- gallium(II) sulfide (GaS) (P63/mmc), Cu at an interstitial site (Cu_{i}): an ML model of the study of a defect (r2SCAN+rVV10, against HSE06's band edges) (remark: further charges may be stable) defect formation energy at mid-gap under the most favorable growth conditions 1.32 eV
- CaFe16P4V2 (P4mm): ML-r²SCAN free-carrier plasma frequency 2.53 eV
- Ba10Lu2Zr3Ga2O22 (P212121), Ga on Lu's site, in the growth that favours it most: ML-r2SCAN with HSE06 band edges (remark: further charges may be stable) defect formation enthalpy with the Fermi energy at midgap 0.77 eV
- Ga3Mg9V4 (R-3): ML-r²SCAN shear modulus 36.3 GPa
- I6Na2Sn (Fm-3m): ML-r²SCAN shear modulus 5.3 GPa
- AgPSe2 (R-3), neutral vacancy on the Se sublattice (V_{Se}), Se-rich chemical potentials: ML-r²SCAN defect formation enthalpy ΔHf 1.26 eV
- SnZr2Ni3PtAs4 (Pm): ML-r²SCAN bulk modulus B0 130 GPa
- YScCTe (P63mc): ML-PBEsol electron-phonon resistivity at 300 K 45.5 uOhm cm
- F6RuSn (R-3): ML-r²SCAN (remark: without LO-TO splitting) maximum zone-center phonon frequency (no LO-TO splitting) 579 cm-1
- monolayer MoSSe (S side down) on Ti2CCl2: ML-r2SCAN+rVV10 unrelaxed W_sep 0.30 J/m2
- ordered Ca2Sb2Te2.5Se2.5 (P1): ML-G0W0 with spin-orbit coupling predicted energy gap 0.83 eV
- NaNd12O14 (Pmm2): ML-r2SCAN+rVV10 (remark: 4f levels left out) predicted energy gap 0.00 eV
- Al0.5625Ga0.4375Sb/In0.125Al0.375Ga0.5Sb on Al0.4375Ga0.5625Sb(001): ML-HSE06 with spin–orbit coupling (remark: this method failed a lab check) barrier height for electrons going from Al0.5625Ga0.4375Sb to In0.125Al0.375Ga0.5Sb -0.13 eV
- HgMgS4Sn (Imma): ML-r²SCAN average linear thermal expansivity at T = 300 K 8.9 10⁻⁶/K
- Sr2Ni2Rh (R-3m), (0001) surface: ML-r2SCAN+rVV10 vacuum work function 3.04 eV
- S in Pt at 750 K: ML-r²SCAN free energy of grain boundary segregation -1.17 eV